Properties predicted by machine learning for possibly hypothetical materials.

ML-r2SCAN run on (001)-oriented BAlP2 surface (space group P-4m2), from the bulk band edges finished: ionization potential = 5.40 eV
ML-HSE06 run on MgIn6Sn2 (space group P-3m1) finished: estimated band gap = 0.00 eV
ML-r²SCAN with HSE06 band edges run on BaHf(BO3)2 (space group R-3c), substitutional Si impurity at the B site, under the most favorable growth conditions for the defect (remark: further charges may be stable) finished: formation energy with Fermi level in mid gap = 1.60 eV
ML-r2SCAN run on LaBiFe2O6 (space group R3) (remark: without LO-TO splitting) finished: top optical phonon = 649 cm⁻¹